Surrogate-model predictions

crystal, method, remark, work of interfacial separation [J/m2]
RuSb₂(101) on a Ge(111) substrate, ML-r2SCAN+rVV10, -, 2.03
Fm-3m ScB12(100) on P63/m Nb3Te4(10-10), ML-r2SCAN+rVV10, -, 1.43
Ti₅Te₄(100) on a ZrPtGe(100) substrate, ML-r2SCAN+rVV10, -, 1.8
HfSi₂(010) on a Cs₂SnCl₆(100) substrate, ML-r2SCAN+rVV10, this method failed a lab check: work of separation, 0.23
MgPd(100) on a Rb₂ZnCl₄(001) substrate, ML-r2SCAN+rVV10, this method failed a lab check: work of separation, 0.52
ScAl₃(110) on a Ta₅B₆(010) substrate, ML-r2SCAN+rVV10, -, 3.58
HfIr₃(100) on a ZnP₂(001) substrate, ML-r2SCAN+rVV10, this method failed a lab check: work of separation, 3.01
Hf(0001) on a CuScO₂(11-20) substrate, ML-r2SCAN+rVV10, this method failed a lab check: work of separation, 2.52
P63/mmc Zn(0001) on Pm-3m HfIr3(111), ML-r2SCAN+rVV10, -, 3.3
P63/mcm Hf5Si3(10-10) on Pm-3m ZrIr3(100), ML-r2SCAN+rVV10, -, 5.58
ScTe(10-10) on a MgB₂(10-11) substrate, ML-r2SCAN+rVV10, -, 1.02
tetragonal MoO₂(100) on a Nb₅Si₃(101) substrate, ML-r2SCAN+rVV10, -, 2.59
Au(111) on a RuP₂(010) substrate, ML-r2SCAN+rVV10, this method failed a lab check: work of separation, 2.1
NdAlO₃(01-12) on a GeAsSe(001) substrate, ML-r2SCAN+rVV10, -, 0.58
Im-3m W(100) on Cmcm NiB(010), ML-r2SCAN+rVV10, -, 4.21
HoMg(100) on a K₂S(110) substrate, ML-r2SCAN+rVV10, this method failed a lab check: work of separation, 0.79
NbRu(101) on an Ag(111) substrate, ML-r2SCAN+rVV10, -, 2.88
Pm-3m TbMg(100) on Fm-3m PtIn2(111), ML-r2SCAN+rVV10, -, 2.53
BaSiF₆(11-20) on a Cs₂PtCl₆(111) substrate, ML-r2SCAN+rVV10, -, 0.26
Im-3m Li(110) on P-6m2 WC(10-11), ML-r2SCAN+rVV10, -, 2.14
P4/nmm LaOCl(001) on P-42m AgIn5Se8(001), ML-r2SCAN+rVV10, -, 0.41
Mo(100) on a Nb₂B₃(111) substrate, ML-r2SCAN+rVV10, -, 4.63
RuO₂(110) on a SrTiO₃(100) substrate, ML-r2SCAN+rVV10, this method failed a lab check: work of separation, 1.58
MgTe(10-10) on a RbLuO₂(10-14) substrate, ML-r2SCAN+rVV10, -, 0.89